Properties predicted by machine learning for possibly hypothetical materials (not calculations)

When MnInCl6 (C2, No. 5) is calculated with ML-r2SCAN+rVV10, the electron effective mass is 3.0 m_e.
When the (10-14) surface of Sc3Ni8Pt (R3m) is calculated with ML-r2SCAN, the vacuum work function is 3.92 eV.
When NiSb2 deposited on InGaP2(001) is calculated with ML-r2SCAN, the specific interface energy γi is 0.76 J m⁻².
We ran ML-r2SCAN on crystalline Mg3YN4 on amorphous ZrO2 with 2 O/nm² between them (remark: a learned potential made the glass; this method failed a lab check) and found that its effective metal work function is 3.65 eV.
We ran ML-r2SCAN+rVV10 with HSE06 band edges on monolayer SnSe2 on CoSi2(111) (remark: this method failed a lab check) and found that its n-type SBH is -0.02 eV.
We ran ML-r2SCAN+D3 on a-As-S (37 at.% S, balance As) (remark: a learned potential made the glass) and found that its formation energy is 0.01 eV/atom.
When Ag(111)/V2C(110) (ζ-Fe2N structure) is calculated with ML-r2SCAN+rVV10 (remark: this method failed a lab check), the ideal work of separation (W_sep) is 2.54 J m⁻².
When the NaTaxNb1−xO3 (x = 0.25)/AgTaO3 heterojunction (substrate: Ba0.5Pb0.5TiO3(001)) is calculated with an ML model of a dielectric-dependent hybrid + spin-orbit coupling (remark: this method failed a lab check), the conduction band offset ΔEc (positive if lower in NaTa0.25Nb0.75O3) is 0.43 eV.